LaZr32N32 [P-6m2]
functional: ML-vdW-DF3-opt2
estimated VBM–CBM gap: 0.0 eV

Ag2ScInTe4 [I-4]
functional: ML-r2SCAN
estimated VBM–CBM gap: 1.4 eV

Cs6Zn3Si6Ge5 [Cmcm]
functional: ML-r2SCAN
estimated VBM–CBM gap: 1.1 eV

LaAl9Ga2Ni2Au2 [P-6m2]
functional: ML-r2SCAN
estimated VBM–CBM gap: 0.0 eV